{"compound": "InSbSe", "space_group": "Cm", "system": "As at the Se position, growth conditions most conducive to defect formation", "method": "ML-r2SCAN+rVV10 with HSE06 band edges", "remark": "further charges may be stable", "formation energy (EF = Eg/2) [eV]": 0.60}
{"compound": "ZnTa2O6", "space_group": "P42/mnm", "system": "Ti on Ta's site, in the growth that favours it most", "method": "ML-r2SCAN with HSE06 band edges", "remark": "further charges may be stable", "formation energy (EF = Eg/2) [eV]": 0.15}
{"compound": "CaSrSnTe3", "space_group": "Cmcm", "method": "ML-r2SCAN+rVV10", "hole effective mass mp* [mₑ]": 0.47}
{"compound": "film of cubic silver(100) on orthorhombic Mg2PN3(100)", "method": "ML-r2SCAN+rVV10 with HSE06 band edges", "remark": "this method failed a lab check", "n-SBH [eV]": 3.57}
{"compound": "C6H10HgO2", "space_group": "P21/c", "method": "ML-r2SCAN+U", "bulk modulus [GPa]": 11.5}
{"compound": "Ta3Mo3C(010)", "space_group": "Cm", "method": "ML-r2SCAN meta-GGA", "surface formation energy [J m⁻²]": 3.03}
{"compound": "amorphous HfGeZrOx (Hf:Ge:Zr = 80:10:10)", "method": "ML-r2SCAN with HSE06's shift", "remark": "a learned potential made the glass; this method failed a lab check", "estimated Tauc optical gap [eV]": 5.33}
{"compound": "orthorhombic barium chloride (001)/rhombohedral yttrium oxyfluoride (0001) interface", "method": "ML-r2SCAN+rVV10", "remark": "this method failed a lab check", "work of interfacial separation [J m⁻²]": 0.38}